A fitted model's guesses for known or invented materials.

* InH3 (indium trihydride) (space group Pnnm): ML-DFT-r2SCAN average sound velocity 1.99 km/s
* BiAsTe2 (space group Pmmm): ML-r²SCAN+rVV10 stiffness matrix element C66 30.2 GPa
* Y4RhPd3 (space group Pmm2): ML-DFT-r2SCAN average sound velocity 2.20 km/s
* Sr8Ca12B5Au15 (space group I41/amd): ML-DFT-r2SCAN imaginary part of the interband dielectric function at 5 eV 4.63